A fitted model's guesses for known or invented materials:

[ML-r2SCAN+rVV10] LiSrP (P-62m): vib. free energy (200 K) = 22 meV atom⁻¹
[ML-r2SCAN meta-GGA] Sr2BN2Cl (Pnma): vib. free energy (200 K) = 50 meV atom⁻¹
[ML-r2SCAN meta-GGA] La2Al2Ge (Cmcm): vib. free energy (200 K) = 4 meV atom⁻¹
[ML-r2SCAN+rVV10] PaTe3 (P21/m): vib. free energy (200 K) = -22 meV atom⁻¹
[ML-r2SCAN meta-GGA] K2Ga2Se3 (C2/m): vib. free energy (200 K) = -6 meV atom⁻¹
[ML-r2SCAN meta-GGA] Sc4ZrN4 (I4/m): vib. free energy (200 K) = 58 meV atom⁻¹
[ML-r2SCAN+U+rVV10] ordered Cs1.5Rb0.5TiVCl8 (R3): vib. free energy (200 K) = 0 meV atom⁻¹
[ML-r2SCAN meta-GGA] Hf2Bi (I4/mmm): vib. free energy (200 K) = -18 meV atom⁻¹
[ML-r2SCAN meta-GGA] beryllium aluminate (BeAl2O4) (Imma): vib. free energy (200 K) = 97 meV atom⁻¹
[ML-r2SCAN+U] Mn2ZrGe4O12 (P4/nbm): vib. free energy (200 K) = 63 meV atom⁻¹
[ML-r2SCAN+U] Ce(HThO2)3 (R3m): vib. free energy (200 K) = 69 meV atom⁻¹
[ML-r2SCAN meta-GGA] Ag6SiO4(SeO4) (I41/amd): vib. free energy (200 K) = 36 meV atom⁻¹
[ML-r2SCAN meta-GGA] CuHg2BS4 (I-4): vib. free energy (200 K) = 17 meV atom⁻¹
[ML-r2SCAN meta-GGA] Na2BN2H (Pnma): vib. free energy (200 K) = 108 meV atom⁻¹
[ML-r2SCAN meta-GGA] Mo(SeO4)F (P-1): vib. free energy (200 K) = 56 meV atom⁻¹
[ML-r2SCAN+rVV10] Sr3In2As4 (C2/m): vib. free energy (200 K) = -10 meV atom⁻¹